Surrogate-model predictions for known or invented materials (not calculations):

Ti2SiN4 (Pmma)
functional: ML-r2SCAN+rVV10
heat of formation: -1.5 eV/atom

Sc3HfTi12 (P4/mmm, No. 123)
functional: ML-r²SCAN
heat of formation: 0.1 eV/atom

BaMgSiBiAu (I4mm, No. 107)
functional: ML-r²SCAN
heat of formation: -0.6 eV/atom

FeMg3 (R-3m, No. 166)
functional: ML-r²SCAN
heat of formation: 0.1 eV/atom

SrPt4Al6 (P-6m2, No. 187)
functional: ML-r²SCAN
heat of formation: -1.0 eV/atom

Sr4Cr2SnGeN8 (I-4, No. 82)
functional: ML-r2SCANh
heat of formation: -0.7 eV/atom

Rb2Sr(CO3)2 (R-3m, No. 166)
functional: ML-r²SCAN
heat of formation: -2.2 eV/atom

BaSrPd2P2 (P-3m1, No. 164)
functional: ML-r²SCAN
heat of formation: -1.1 eV/atom

BaCaLu2Se5 (Pca2_1, No. 29)
functional: ML-r²SCAN
heat of formation: -2.2 eV/atom

CsInP2S7 (C2, No. 5)
functional: ML-r2SCAN+rVV10
heat of formation: -0.7 eV/atom

Sr4SnS5 (R-3m, No. 166)
functional: ML-r²SCAN
heat of formation: -2.0 eV/atom

LiSrCrF6 (P312, No. 149)
functional: ML-r2SCAN+U
heat of formation: -3.5 eV/atom

Sc2IrO5 (P2/m, No. 10)
functional: ML-r²SCAN
heat of formation: -2.7 eV/atom

NaCaFeCl6 (P-31c, No. 163)
functional: ML-r2SCAN+U
heat of formation: -1.8 eV/atom

TiF2 (P6_3/mmc, No. 194)
functional: ML-HSE06+D3
heat of formation: -3.0 eV/atom

MnRhSbO6 (P-31c, No. 163)
functional: ML-r2SCAN+U
heat of formation: -1.4 eV/atom

Ca3Hf4Ti8N12 (P2/m)
functional: ML-GGA-PBEsol
heat of formation: -1.7 eV/atom

AlZn7Cu7Ag10Rh7 (Amm2, No. 38)
functional: ML-r²SCAN
heat of formation: -0.1 eV/atom

C13H10F3NO2 (P-1, No. 2)
functional: ML-r2SCAN+rVV10
heat of formation: -0.4 eV/atom

Zn18In2Si3Ni24Ag4Ge5 (C2/m)
functional: ML-r²SCAN
heat of formation: -0.2 eV/atom

Y3Pd20Ga6 (Fm-3m)
functional: ML-r²SCAN
heat of formation: -0.7 eV/atom

Mg8Zn8Hg4Te15S5 (Cmc2_1, No. 36)
functional: ML-HSE
heat of formation: -0.8 eV/atom

Au5Cd (C2/m, No. 12)
functional: ML-r²SCAN
heat of formation: -0.1 eV/atom

ordered Ca0.5Sr2.5Sb2 (P-1, No. 2)
functional: ML-r2SCAN+rVV10
heat of formation: -1.2 eV/atom